MgB$_{2}$C$_{6}$ [P$\bar{3}$1m] by ML-r2SCAN -> estimated band gap 0.1 eV
Sc6CoPdFe2 [R3] by ML-r2SCAN -> estimated band gap 0.0 eV
Li$_{2}$SiSeO$_{2}$ [Cmc2$_{1}$] by ML-r2SCAN -> estimated band gap 4.4 eV
CdF2·2H2O [C2/m] by ML-r2SCAN+U+rVV10 -> estimated band gap 4.5 eV